Output of a DFT surrogate (not simulated directly).

Q: What does ML-DFT-r2SCAN give for Sc4MgIr5 (P4/mmm)?
A: The bulk modulus K is 173 GPa.